Learned estimates of DFT results.

## SmNbSi (P4/nmm), (104) face
ML-RPBE results
adsorption energy of N by RPBE: -1.98 eV

## TmMg(110) [Pm-3m]/Lu2O3(110) [Ia-3] stack
ML-r2SCAN+rVV10 with HSE06 band edges results
remark: this method failed a lab check; 4f levels left out
electron barrier: 0.94 eV

## MgZn2Se3 (Cc), Sc on Mg's site
ML-r2SCAN with HSE06 band edges results
remark: further charges may be stable
transition level above valence band (+1/0): 2.48 eV

## Pt8Zr27N24 (R32), (0001) face
an ML model of the study of adsorption in HSE06+D4 (starting from r2SCAN's structures) results
adsorption energy of OH by HSE06+D4: 0.71 eV

## ZnPt3O7 (R-3)
ML-r2SCAN+U and HSE06 results
electronic permittivity: 5.78

## RbPaPuO6 (Imma)
ML-r2SCAN results
predicted band gap: 0.72 eV

## Na2Mg3SeCl2O14 (Cmcm)
ML-r2SCANh results
electronic permittivity: 2.39

## Ir3Ru/a-HfO2 interface
ML-r2SCAN results
remark: a learned potential made the glass; this method failed a lab check
effective work function: 4.66 eV